Properties predicted by machine learning for known or invented materials.

| compound | symmetry | theory | result |
|---|---|---|---|
| Sr4Ca3Ag2 | C2/m | ML-r2SCAN | mean interband ε2 from 800 to 2500 nm 30 |
| Y4Ga3Rh16 | P4/mmm | ML-r2SCAN | elastic constant (C44) 86 GPa |